Neither calculated nor measured, every value below is a machine-learned model's estimate of what the named method would find. Some random noise has been added.

With ML-estimated HSE06, the neutral-pair binding energy (positive when the pair is more stable than its separate neutral parts) for one Cu atom in an interstitial position and a single Cr atom replacing Ge on neighbouring sites in germanium is about 2.3 eV.
For the first-neighbour pair formed by Ga at a site normally held by Ge and Fe on a host lattice site in Ge (Fd-3m), the pair binding energy (energy of the isolated neutral defects minus that of the neutral pair) expected from ML-estimated HSE06 is 0.1 eV.
Property: neutral complex binding energy; system: a single Ta interstitial in the first coordination shell of an interstitial Mo atom in Ge; ML-estimated HSE06 value: 1.6 eV.
Turning to the Ta interstitial and one Mn atom in an interstitial position in adjacent positions in the SiGe, ordered as zinc blende (the real alloy is random) lattice, the ML-estimated HSE06 binding energy (cost of moving the two defects far apart, all species neutral) amounts to about 1.4 eV.
For Si (Fd-3m) containing a single H interstitial attached to a vacancy whose nearest neighbours include two C, the ML-estimated HSE06 attachment energy (one extra neutral interstitial joining a neutral cluster, positive if bound) is 3.3 eV.
